Predictions of a model fitted to DFT for known or invented materials

At the ML-r²SCAN+rVV10 level, the Zn(0001)–B-terminated Ta2B(001) interface (remark: this method failed a lab check) shows a work of separation of 2.46 J/m^2. At the ML-r²SCAN+rVV10 level, the Pt(001)–Ti-terminated Ti3SiC2(0001) interface (remark: this method failed a lab check) shows a work of separation of 6.36 J/m^2.